Estimates, from a fitted model

Columns: ML-estimated thermal conductivity [W/mK]; ML-estimated T_m [K]; ML-estimated heat of formation [eV/atom]
Ca1.9Nd2.1Bi3: 2.4 1783 -1.05
Sm0.9Gd0.1I3 (space group R-3): 0.55 1004 -1.62
Gd5Si0.1Sn1.9Sb2 (space group Cmce, #64): 1.3 1772 -1.04
Zn0.77Be0.23Se: 5.5 1634 -0.88
Bi2SeS2: 1.0 988 -0.32
Tm2NiN2: 13 1999 -1.58
Nd2Si2S7: 1.0 1387 -1.59
Fe0.99Ni0.01As: 4.4 1289 -0.24